Ge27As15Te58 glass (at.%) by ML-r²SCAN+rVV10 (remark: a learned potential made the glass) → density 5.31 g/cm^3
Pt3Sn(111)/1L MoSi2N4 by ML-r²SCAN+rVV10 → rigid work of separation 0.47 J m-2
hexagonal Re(10-10)/monoclinic La2Si2O7(001) Schottky contact by ML-r²SCAN+rVV10 with HSE06 band edges (remark: this method failed a lab check) → ΦBn 3.03 eV
body-centered cubic V, Al as a dilute alloying solute by ML-r2SCAN → heat of solution with respect to the pure elemental solute -0.75 eV
monoclinic Ca5Fe3 (C2/m), (100) surface plane by ML-r2SCAN → H adsorption energy (r2SCAN) -0.75 eV
Bi3GaO6 (Cmc21), (110) surface, from the bulk band edges by ML-r²SCAN+rVV10 → VBM depth below vacuum 5.73 eV
triclinic La10Lu3Ga3O24 (P1) by ML-r2SCAN → static εr 18.9
tetragonal Ba4CaO5 (I4/m) by ML-r2SCAN → B0 78 GPa
orthorhombic LaSbS3 (Pna2_1) by ML-r²SCAN+rVV10 → directionally averaged lattice thermal conductivity κl at room temperature for a monoisotopic composition (Peierls–Boltzmann equation, r2SCAN) 1.05 W/(m·K)
amorphous As45Si18Se23Te14 by ML-r²SCAN+D3 (remark: a learned potential made the glass) → formation energy E_f -0.04 eV per atom
tetragonal Y2ScInO (P4/mmm), neutral vacancy on the O sublattice, O-rich by ML-r2SCAN → formation energy 6.62 eV
hexagonal Hf (P6_3/mmc), Bi as a dilute alloying solute by ML-r2SCAN → heat of solution with respect to the pure elemental solute -0.21 eV